Formula & Space group & System & Method & Remark & Result \\
\hline
SrHf0.25Sn0.75O3/KTaO3 heterojunction, coherently strained to (001)-oriented KNbO3 & - & - & an ML model of a dielectric-dependent hybrid with spin–orbit coupling & this method failed a lab check & valence-band offset (SrHf0.25Sn0.75O3 minus KTaO3) -0.41 eV \\
In0.8125Ga0.1875As/Al0.5Ga0.5As0.4375Sb0.5625 heterojunction, coherently strained to (110)-oriented In0.5Al0.5As & - & - & ML-HSE06 with spin–orbit coupling & this method failed a lab check & valence-band offset (In0.8125Ga0.1875As minus Al0.5Ga0.5As0.4375Sb0.5625) -0.12 eV \\
Ag5ScLa4 & P4/mmm, no. 123 & - & ML-DFT (r2SCAN) & - & modulus of rigidity (G) 19.0 GPa \\
In0.5Al0.5Sb/InAs0.75P0.25 on InP(001) & - & - & ML-HSE06 with spin–orbit coupling & this method failed a lab check & conduction-band offset (InAs0.75P0.25 minus In0.5Al0.5Sb) -0.87 eV \\
molybdenum(IV) selenide & R3m, no. 160 & F at an interstitial site & an ML model of the study of a defect (r2SCAN+rVV10, against HSE06's band edges) & further charges may be stable & defect formation energy E_f (E_F at midgap, most favorable chemical potentials) 1.61 eV \\
Tl in Cu at 900 K & - & - & ML-DFT (r2SCAN) & - & intergranular segregation free energy -0.72 eV \\
MoCoP2 & P63/mmc & - & ML-DFT (r2SCAN) & without LO-TO splitting & maximum zone-center phonon frequency (no LO-TO splitting) 434 cm-1 \\
P63/mmc Zr2InN(0001) on I41/amd TiO2(112) & - & - & ML-r2SCAN+rVV10 & this method failed a lab check & work of separation per unit area 2.90 J/m² \\
Zn2VTi & P4/mmm, no. 123 & (421) face & ML-DFT (r2SCAN) & - & workfunction 4.07 eV \\
Ti3Ta2Si & P63/mmc, no. 194 & - & ML-DFT (r2SCAN) & - & enthalpy of formation -0.32 eV/atom \\
Ir(001) on In2O3(110) (bixbyite type) & - & - & ML-r2SCAN+rVV10 & this method failed a lab check & interface separation energy 2.20 J/m² \\
CaP3Pt2 & Cmmm, no. 65 & (221) face & ML-DFT (r2SCAN) & - & workfunction 4.39 eV \\